Output of a DFT surrogate for known or invented materials (not simulated directly)

Al0.25Ga0.75As0.25Sb0.75/ZnTe on In0.75Al0.25As(001)
functional: ML-HSE06 + SOC
remark: this method failed a lab check
conduction band step from Al0.25Ga0.75As0.25Sb0.75 to ZnTe: 0.55 eV

interface of Hg0.125Mg0.875Te with In0.5Al0.25Ga0.25Sb grown on InSb(001)
functional: ML-HSE06 + SOC
remark: this method failed a lab check
conduction band step from Hg0.125Mg0.875Te to In0.5Al0.25Ga0.25Sb: -0.79 eV

interface of In0.875Al0.125Sb with AlSb grown on AlSb(001)
functional: ML-HSE06 + SOC
remark: this method failed a lab check
conduction band step from In0.875Al0.125Sb to AlSb: 0.54 eV

interface of In0.5Ga0.5P with AlAs0.625Sb0.375 grown on InP(110)
functional: ML-HSE06 + SOC
remark: this method failed a lab check
conduction band step from In0.5Ga0.5P to AlAs0.625Sb0.375: 0.57 eV

In0.5625Ga0.4375As0.0625Sb0.9375/InSb on GaAs(001)
functional: ML-HSE06 + SOC
remark: this method failed a lab check
conduction band step from In0.5625Ga0.4375As0.0625Sb0.9375 to InSb: -0.16 eV

interface of Zn0.3125Mg0.6875Te with MgTe grown on InAs(110)
functional: ML-HSE06 + SOC
remark: this method failed a lab check
conduction band step from Zn0.3125Mg0.6875Te to MgTe: 0.07 eV

interface of In0.6875Al0.3125As0.6875P0.3125 with AlSb grown on GaSb(001)
functional: ML-HSE06 + SOC
remark: this method failed a lab check
conduction band step from In0.6875Al0.3125As0.6875P0.3125 to AlSb: 0.91 eV

Si0.375Ge0.625/Ru on GaAs(110)
functional: ML-HSE06 + SOC
remark: this method failed a lab check
conduction band step from Si0.375Ge0.625 to Ru: 0.13 eV